Machine-learning estimates, not calculations

crystal; method; remark; result
CaSO4 (010) deposited on BeS (100); ML-r²SCAN+rVV10; -; work of interfacial separation 0.7 J m⁻²
Pt3Si (11-1) deposited on Mg2Sn (111); ML-r²SCAN+rVV10; this method failed a lab check: work of separation; work of interfacial separation 2.1 J m⁻²
Ag3Sn (001) deposited on NaInSe2 (01-12); ML-r²SCAN+rVV10; this method failed a lab check: work of separation; work of interfacial separation 0.5 J m⁻²
Ca (001)/TiO2-terminated SrTiO3 (001) stack; ML-r²SCAN+rVV10; this method failed a lab check: a work of adhesion's change between two substrates; work of separation (WoS) 2.6 J m⁻²
Pd (110) deposited on Fe3O4 (100); ML-r²SCAN+rVV10; -; work of interfacial separation 2.7 J m⁻²
ZrGe2 (010) deposited on RuAl (110); ML-r²SCAN+rVV10; -; work of interfacial separation 3.7 J m⁻²
CaPtF6 (01-12) deposited on TiO2 (101) (I41/amd); ML-r²SCAN+rVV10; -; work of interfacial separation 0.6 J m⁻²
WB2 (0001) deposited on AlP (111)B; ML-r²SCAN+rVV10; this method failed a lab check: work of separation; work of interfacial separation 3.7 J m⁻²
SnO2 (110) deposited on PdF4 (100); ML-r²SCAN+rVV10; -; work of interfacial separation 1.2 J m⁻²
Fm-3m NiSi2(111) on P63/mmc Pt2B(0001); ML-r²SCAN+rVV10; -; work of interfacial separation 3.4 J m⁻²
I4/m Ti4O5(001) on F-43m YNiSb(110); ML-r²SCAN+rVV10; this method failed a lab check: work of separation; work of interfacial separation 2 J m⁻²
Pd4Se (001) deposited on LaRh2 (110); ML-r²SCAN+rVV10; -; work of interfacial separation 3.9 J m⁻²
TiCoSb (110) deposited on Lu2Ti2O7 (110); ML-r²SCAN+rVV10; -; work of interfacial separation 1.2 J m⁻²
ZrMo2 (110) deposited on RbNdO2 (10-14); ML-r²SCAN+rVV10; this method failed a lab check: work of separation; work of interfacial separation 1.3 J m⁻²
CaF2 (110) deposited on GdGaO3 (001); ML-r²SCAN+rVV10; -; work of interfacial separation 1.5 J m⁻²
Fm-3m Ir2P(110) on Cmcm NiB(111); ML-r²SCAN+rVV10; -; work of interfacial separation 3.3 J m⁻²
Ni3Sn4 (20-1) deposited on LaCu2 (0001); ML-r²SCAN+rVV10; -; work of interfacial separation 2.5 J m⁻²
Re (0001) deposited on Cu2GeTe3 (101); ML-r²SCAN+rVV10; -; work of interfacial separation 2.4 J m⁻²
Sb (0001)/N-terminated tungsten carbide-type TaN (10−12) stack; ML-r²SCAN+rVV10; this method has passed no lab check, and failed one on pairs that react; work of separation (WoS) 0.5 J m⁻²
Pm-3m Fe4N(100) on I-42d CuInS2(110); ML-r²SCAN+rVV10; this method failed a lab check: work of separation; work of interfacial separation 2.4 J m⁻²
NbAu2 (11-20) deposited on Cu3Al (021); ML-r²SCAN+rVV10; -; work of interfacial separation 3.4 J m⁻²
Sr(001) on TiSi(210) (FeB structure); ML-r²SCAN+rVV10; this method has passed no lab check, and failed one on pairs that react; work of separation (WoS) 1.5 J m⁻²
P4/mmm TiAl(001) on P-6m2 ZrTe(10-10); ML-r²SCAN+rVV10; -; work of interfacial separation 3 J m⁻²
MgB2 (10-11) deposited on hexagonal CdSe (0001)B; ML-r²SCAN+rVV10; this method failed a lab check: work of separation; work of interfacial separation 1.2 J m⁻²